Estimates, from a fitted model

# ML-estimated static dielectric constant; ML-estimated forbidden gap [eV]; ML-estimated enthalpy of formation [eV/at.]
BeCa2Sb2 17 0.83 -0.80
CeFe2O4 23 0.88 -2.43
Pt0.97S0.5Se1.5 20 0.85 -0.37
C5Cl5IN3O2Sr 4.4 4.10 -0.63
Sr2NiSi2O7 (P-421m) 8 5.02 -3.01
ClF5 4.1 5.02 -0.71
Bi0.7Y0.3VO4 31 2.60 -2.30
AlF7Sn2 13 4.85 -2.91
K0.03NaAg0.97MoO4 7.9 3.32 -1.70
Na0.15TeAs2H10C0.85O11 6.9 4.00 -1.12
AsCd2K13O10 9 2.84 -1.52
AuB3Ca4O10 10 2.96 -2.78
Ba4Ti3O10 51 3.43 -3.38
CoF5Mn 6.4 3.38 -2.53
Cd3N2O16Rb14S3 7.8 3.51 -1.61
ClNPb 25 2.84 -0.34
BGeNaO4 6.3 5.44 -2.32
PLa2O4(OH) 13 6.00 -3.10
Cu5Nb2S15Ta2 12 1.13 -0.79
CaGe(SiO3)3 7.5 6.82 -2.97
Mg4O7Sr3 12 6.17 -3.06
FeHoO8V2 14 1.98 -2.61
KSbZnO4 7.8 3.60 -1.84
FeMn1.85Pd0.05S4 16 0.95 -0.76
Ba2GeMgO8W 13 4.02 -2.76
Ca2OP2Sr2 26 1.80 -1.87
K4O6PSc 9 5.14 -2.71
Ba2F9Li5 10 10.70 -3.59
CaGe4O12Zn3 15 4.42 -2.11
O6SiSrTe (P312) 9 4.97 -2.44
Co0.54Zn0.46Fe2O4 (Fd-3m) 15 1.72 -1.68